Estimated by a model fitted to DFT

estimated r2SCAN+rVV10 gives P63/mcm Hf5Ge3(0001) on P-3m1 Nd2O3(0001) (remark: this method failed a lab check: work of separation) a work of separation of 1.91 J/m². estimated r2SCAN+rVV10 gives NaTl-type LiGa (100) deposited on cubic NaBr (100) (remark: this method failed a lab check: work of separation) a work of separation of 0.51 J/m². estimated r2SCAN+rVV10 gives monoclinic ZrTe3 (001) deposited on hexagonal Mo2GaC (0001) a work of separation of 2.22 J/m². estimated r2SCAN+rVV10 gives hexagonal Hf5Ge3 (10-11) deposited on PuBr3-type DyCl3 (010) (remark: this method failed a lab check: work of separation) a work of separation of 1.23 J/m². estimated r2SCAN+rVV10 gives rhombohedral As (0001) deposited on fluorite-type PtIn2 (111) a work of separation of 0.76 J/m². estimated r2SCAN+rVV10 predicts that α-Ti3SiC2 (0001) deposited on cubic Na2Se (111) (remark: this method failed a lab check: work of separation) has a work of separation of 0.94 J/m². estimated r2SCAN+rVV10 gives orthorhombic BaTiO3 (010) deposited on cubic MgAl2O4 (110) a work of separation of 2.66 J/m². estimated r2SCAN+rVV10 gives cubic V3Si (110) deposited on α-V3S (110) a work of separation of 4.51 J/m². estimated r2SCAN+rVV10 gives tetragonal W2B (101) deposited on orthorhombic Zr2Se (100) a work of separation of 3.15 J/m². estimated r2SCAN+rVV10 predicts that cubic Pd3Sn (110) deposited on cubic MgPd (110) has a work of separation of 2.88 J/m². estimated r2SCAN+rVV10 gives tetragonal YSi2 (101) deposited on columbite MgNb2O6 (100) (remark: this method failed a lab check: work of separation) a work of separation of 1.65 J/m². estimated r2SCAN+rVV10 predicts that D022 NbGa3 (001) deposited on cubic LuMg (111) has a work of separation of 2.51 J/m². estimated r2SCAN+rVV10 predicts that orthorhombic Cu3Sn (100) deposited on hexagonal ZrB2 (11-20) has a work of separation of 3.04 J/m². estimated r2SCAN+rVV10 gives orthorhombic Sr2Ta2O7 (010) deposited on half-Heusler VFeSb (110) a work of separation of 1.08 J/m². estimated r2SCAN+rVV10 gives rhombohedral NaInSe2 (01-12) deposited on tetragonal Sr4P2O (101) a work of separation of 0.56 J/m². estimated r2SCAN+rVV10 predicts that marcasite-type CuSe2 (001) deposited on orthorhombic Ag3Sn (100) has a work of separation of 1.1 J/m².